compound; functional; remark; predicted Eg excluding tail states [eV]
non-crystalline Ge₂₀Sb₉Te₇₁; ML-r2SCAN+D3; a learned potential made the glass; 0.91